The ML-estimated c lattice parameter of I4/mmm Mn$_{2}$NaTe$_{2}$ is 19.16 Å (room temperature).

The ML-estimated c lattice parameter of P4/mmm HLaO$_{4}$Sb$_{2}$ is 8.17 Å (room temperature).

The ML-estimated c lattice parameter of P$\bar{3}$1m NiO$_{6}$P$_{2}$ is 6.14 Å (room temperature).

The ML-estimated c lattice parameter of P6$_{3}$/mcm Ge$_{3}$NV$_{5}$ is 5.78 Å (room temperature).